ML estimates for real and hypothetical materials (not simulated directly).

ML-r2SCAN meta-GGA run on a-Y14.8Si14.4Mg13.1O44.4N13.2 (remark: a learned potential made the glass) finished: formation energy E_f = -2.78 eV atom⁻¹
ML-r2SCAN meta-GGA run on Ba2CaGd2O7 (C2/m) finished: electronic contribution to the dielectric constant = 4.04
an ML model of a dielectric-dependent hybrid + spin-orbit coupling run on Ca0.5Pb0.5Zr0.5Sn0.5O3/LaScO3 on LaScO3(001) (remark: this method failed a lab check) finished: conduction band step from Ca0.5Pb0.5Zr0.5Sn0.5O3 to LaScO3 = 0.90 eV
ML-r2SCAN+rVV10 run on SbC2N2F5 (Cmcm) finished: predicted bandgap = 5.17 eV
ML-PBEsol+U run on Ga2 O5 Sr3 (Immm, #71) finished: electronic contribution to the dielectric constant = 4.95
ML-r2SCAN meta-GGA run on MgZn2S3 (P21), at 300 K finished: phonon thermal conductivity of the isotopically pure crystal = 14.3 W/m-K
ML-r2SCAN+rVV10 with HSE06 band edges run on Sn(100)/SrF2(110) interface finished: n-type Schottky barrier = 3.90 eV
ML-r2SCAN+rVV10 run on ordered Mg0.6Hg0.4S (I-4m2, #119), (100) facet finished: surface energy = 0.57 J m⁻²
ML-r2SCAN+rVV10 with HSE06 band edges run on cubic RbH(100)/cubic BaO(100) heterointerface finished: valence band step from BaO to RbH = -0.34 eV
ML-r2SCAN+rVV10 run on Sn(100)/Sr-terminated SrMoO3(001) interface (remark: this method failed a lab check) finished: work of interfacial separation per unit area = 0.94 J m⁻²
ML-r2SCAN meta-GGA run on N2 Os1 Tc3 (P6_3/mmc, #194), V_N^0, μ_N at the N-rich limit finished: E_f = 1.25 eV
ML-r2SCAN+rVV10 run on PdCu2Sb2 (P-3m1) finished: predicted bandgap = 0.00 eV